formula  space group  functional  predicted band gap Eg [eV]
cubic Fe7Ga4Al20  Pm-3  ML-DD-r2SCANH with spin-orbit coupling  0.41